Surrogate-model predictions

Formula; Theory; Remark; W_sep [J/m²]
tetragonal Ta2Se(001) on hexagonal Mg(0001); estimated r2SCAN+rVV10; -; 0.58
cubic CoGa(110) on ferroelectric orthorhombic HfO2(110); estimated r2SCAN+rVV10; this method failed a lab check: work of separation; 1.51
F-43m InP(111)B on I222 Ag2BaSnSe4(010); estimated r2SCAN+rVV10; -; 0.8
Sc(0001)/WO2(100) stack; estimated r2SCAN+rVV10; this method has passed no lab check, and failed one on pairs that react; 3.31